{"compound": "AlGaMgS₄", "space_group": "I4̄, No. 82", "system": "T/K = 300", "method": "ML-DFT (r2SCAN)", "tunnelling percent of conductivity": 1.0}